* Ni18Ge7Si2 (space group No. 187), neutral Vac_{Ni}, Ni-rich: ML-DFT (r2SCAN) formation energy 0.2 eV
* Ga2Se3 (space group No. 169), neutral Vac_{Se}, Se-rich: ML-r2SCAN+rVV10 formation energy 1.9 eV
* LaFeBC (space group No. 129), neutral Vac_{Fe}, Fe-rich: ML-DFT (r2SCAN) formation energy 1.0 eV
* Zr5Mg3N8 (space group No. 229), neutral Vac_{N}, N-rich: ML-DFT (r2SCAN) formation energy 3.8 eV
* Y5ScAs6 (space group C2/m), neutral Sc vacancy, Sc-rich: ML-DFT (r2SCAN) formation energy 6.4 eV
* TiVSi2O6 (space group Fmmm), neutral O vacancy, O-rich: ML-r2SCAN+U formation energy 5.9 eV
* CsGdS2 (space group No. 166), neutral Vac_{S}, S-rich: ML-r2SCAN+rVV10 formation energy 5.1 eV
* ZrBa2C2 (space group No. 12), neutral Vac_{C}, C-rich: ML-DFT (r2SCAN) formation energy 0.9 eV
* NiGa4Se5 (space group P-4m2), neutral Se vacancy, Se-rich: ML-DFT (r2SCAN) formation energy 2.8 eV
* BiFeO3 (space group No. 161), neutral Vac_{Bi}, Bi-rich: ML-r2SCAN+U formation energy 5.9 eV
* SrFe2As2 (space group I4/mmm), neutral Sr vacancy, Sr-rich: ML-DFT (r2SCAN) formation energy 3.1 eV
* PbSeO3 (space group No. 14), neutral Vac_{O}, O-rich: ML-DFT (r2SCAN) formation energy 2.4 eV
* Ge2P2S6 (space group No. 7), neutral Vac_{S}, S-rich: ML-r2SCAN+rVV10 formation energy 1.1 eV
* SrLi3Pr2P3O13 (space group No. 62), neutral Vac_{Pr}, Pr-rich: ML-DFT (r2SCAN) formation energy 14.8 eV
* Al2Te2Se (space group No. 36), neutral Vac_{Se}, Se-rich: ML-DFT (r2SCAN) formation energy 2.9 eV
* S (space group No. 17), neutral Vac_{S}, S-rich: ML-DFT (r2SCAN) formation energy 0.7 eV
* Ti4Mo (space group No. 69), neutral Vac_{Ti}, Ti-rich: ML-DFT (r2SCAN) formation energy 2.2 eV
* YAlO3 (space group Pm-3m), neutral O vacancy, O-rich: ML-hybrid DFT (HSE06) formation energy 6.2 eV
* Sn6P3Se2S (space group No. 12), neutral Vac_{Se}, Se-rich: ML-DFT (r2SCAN) formation energy 1.5 eV
* GdCu2Fe3 (space group No. 191), neutral Vac_{Fe}, Fe-rich: ML-DFT (r2SCAN) formation energy 1.4 eV
* Sr2Y2Al3TaO12 (space group No. 1), neutral Vac_{Al}, Al-rich: ML-DFT (r2SCAN) formation energy 12.1 eV
* Al2Ga2Si3N8 (space group No. 12), neutral Vac_{N}, N-rich: ML-DFT (r2SCAN) formation energy 4.5 eV
* Co15Ni2Sn (space group Cmcm), neutral Sn vacancy, Sn-rich: ML-DFT (r2SCAN) formation energy 1.6 eV
* Y2O3 (space group C2/m), neutral Y vacancy, Y-rich: ML-DFT (r2SCAN) formation energy 13.4 eV